Machine-learning estimates for materials that may not exist (not calculations).

At the ML-r2SCAN with HSE06's shift level, a-Se-In-Ge (40 at.% In and 7 at.% Ge, balance Se) (remark: a learned potential made the glass; this method failed a lab check) shows a predicted optical band gap E_g from the Tauc plot of 0.91 eV.
According to ML-r2SCAN with HSE06's shift, a-SiAlTaKON (26.7 at.% Si, 10.8 at.% Al, 3.4 at.% Ta, 2.2 at.% K, 11.9 at.% O and 44.9 at.% N) (remark: a learned potential made the glass; this method failed a lab check) has a predicted optical band gap E_g from the Tauc plot of 3.83 eV.
According to ML-r2SCAN with HSE06's shift, amorphous aluminum magnesium silicon boron oxide (Al0.46Mg0.32Si0.15B0.07O1.415) (remark: a learned potential made the glass; this method failed a lab check) has a predicted optical band gap E_g from the Tauc plot of 5.51 eV.
According to ML-r2SCAN with HSE06's shift, a-Si-Ge-Te (20 at.% Ge and 17 at.% Te, balance Si) (remark: a learned potential made the glass; this method failed a lab check) has a predicted optical band gap E_g from the Tauc plot of 0.88 eV.
According to ML-r2SCAN with HSE06's shift, amorphous niobium silicon oxide (Nb0.7Si0.3O2.35) (remark: a learned potential made the glass; this method failed a lab check) has a predicted optical band gap E_g from the Tauc plot of 4.35 eV.
At the ML-r2SCAN with HSE06's shift level, a-HfSiZrON (17.8 at.% Hf, 11.6 at.% Si, 6.9 at.% Zr, 45.9 at.% O and 17.8 at.% N) (remark: a learned potential made the glass; this method failed a lab check) shows a predicted optical band gap E_g from the Tauc plot of 3.90 eV.
According to ML-r2SCAN with HSE06's shift, amorphous hafnium niobium aluminum lanthanum oxide (Hf0.43Nb0.31Al0.14La0.12O2.025) (remark: a learned potential made the glass; this method failed a lab check) has a predicted optical band gap E_g from the Tauc plot of 4.46 eV.
According to ML-r2SCAN with HSE06's shift, amorphous B37Al35Mg28 oxide (remark: a learned potential made the glass; this method failed a lab check) has a predicted optical band gap E_g from the Tauc plot of 6.08 eV.